Output of a DFT surrogate for known or invented materials

With ML-DFT (r2SCAN), we obtain for rhombohedral Tb₄Pt₂GeZn (011̄8) (R3̄m) an E_vac − EF of 3.43 eV.